Estimated by a model fitted to DFT

## Pm-3m Ni3Ge(111) on P-4m2 InGaSb2(100) [zincblende (110)]
ML-estimated r2SCAN+rVV10 results
remark: this method failed a lab check: work of separation
work per unit area to separate the interface into two free surfaces: 1.9 J/m2

## samarium(0001) deposited on Mo3B2(110)
ML-estimated r2SCAN+rVV10 results
work per unit area to separate the interface into two free surfaces: 4 J/m2

## sodium nitrate (0001) deposited on silver cobalt oxide (0001)
ML-estimated r2SCAN+rVV10 results
work per unit area to separate the interface into two free surfaces: 0.5 J/m2

## samarium oxysulfide (0001) deposited on titanium dioxide (110) [P42/mnm]
ML-estimated r2SCAN+rVV10 results
work per unit area to separate the interface into two free surfaces: 1.2 J/m2

## TmAu(100) deposited on potassium arsenide (0001)
ML-estimated r2SCAN+rVV10 results
remark: this method failed a lab check: work of separation
work per unit area to separate the interface into two free surfaces: 0.9 J/m2

## rubidium germanium iodide (110) deposited on titanium nickel tin (110)
ML-estimated r2SCAN+rVV10 results
work per unit area to separate the interface into two free surfaces: 1.4 J/m2

## Pm-3m PdCu3(111) on Pm-3m TbHg(111)
ML-estimated r2SCAN+rVV10 results
work per unit area to separate the interface into two free surfaces: 2.8 J/m2

## Nb3B2(100) deposited on FeAl6(001)
ML-estimated r2SCAN+rVV10 results
work per unit area to separate the interface into two free surfaces: 3.7 J/m2

## ruthenium dioxide (101) deposited on calcium sulfide (100)
ML-estimated r2SCAN+rVV10 results
remark: this method failed a lab check: work of separation
work per unit area to separate the interface into two free surfaces: 0.7 J/m2

## niobium(110) deposited on Cu2HgSiS4(110)
ML-estimated r2SCAN+rVV10 results
remark: this method failed a lab check: work of separation
work per unit area to separate the interface into two free surfaces: 2.3 J/m2

## VIr3(100) deposited on CZTS(001)
ML-estimated r2SCAN+rVV10 results
remark: this method failed a lab check: work of separation
work per unit area to separate the interface into two free surfaces: 2.7 J/m2

## P4/nmm LaCuOS(001) on Pm-3m KHgF3(100)
ML-estimated r2SCAN+rVV10 results
work per unit area to separate the interface into two free surfaces: 1.4 J/m2